Machine-learning estimates, not calculations

monoclinic HfO2, pair made of Li in an interstitial position and Fe in an interstitial position
functional: ML-predicted HSE
pairing energy (EF = Ev + Eg/2, positive means attraction): -0.13 eV